Crystal	Functional	Remark	Electron barrier [eV]
monolayer h-BN on AuIn2(111)	ML-r²SCAN+rVV10 with HSE06 band edges	this method failed a lab check	2.69
TiSe2 contact to 1L-PtTe2	ML-r²SCAN+rVV10 with HSE06 band edges	this method failed a lab check	0.98
TiS2 contact to 1L-MoSi2N4	ML-r²SCAN+rVV10 with HSE06 band edges	this method failed a lab check	1.94
ZrTe2 contact to 1L-WS2	ML-r²SCAN+rVV10 with HSE06 band edges	this method failed a lab check	1.19
monolayer BiOCl on AuIn2(111)	ML-r²SCAN+rVV10 with HSE06 band edges	this method failed a lab check	-0.29
monolayer HfS2 on As(0001)	ML-r²SCAN+rVV10 with HSE06 band edges	this method failed a lab check	0.24
Cu(110) contact to 1L-SnO	ML-r²SCAN+rVV10 with HSE06 band edges	this method failed a lab check	1.64
Rh(111) contact to 1L-SnO	ML-r²SCAN+rVV10 with HSE06 band edges	this method failed a lab check	1.81
Ta(111) contact to 1L-MoSi2N4	ML-r²SCAN+rVV10 with HSE06 band edges	this method failed a lab check	-0.07
1T-TaSe2 contact to 1L-BiOBr	ML-r²SCAN+rVV10 with HSE06 band edges	this method failed a lab check	0.17
Cd(0001) contact to 1L-PtS2	ML-r²SCAN+rVV10 with HSE06 band edges	this method failed a lab check	0.62
Ti3C2Cl2 contact to 1L-BiOI	ML-r²SCAN+rVV10 with HSE06 band edges	this method failed a lab check	-0.11
Zr(0001) contact to 1L-PtS2	ML-r²SCAN+rVV10 with HSE06 band edges	this method failed a lab check	1.83
Cd(0001) contact to 1L-phosphorene	ML-r²SCAN+rVV10 with HSE06 band edges	this method failed a lab check	0.28
V(110) contact to 1L-SnSe2	ML-r²SCAN+rVV10 with HSE06 band edges	this method failed a lab check	0.58
Co(10-10) contact to 1L-GeSe	ML-r²SCAN+rVV10 with HSE06 band edges	this method failed a lab check	0.82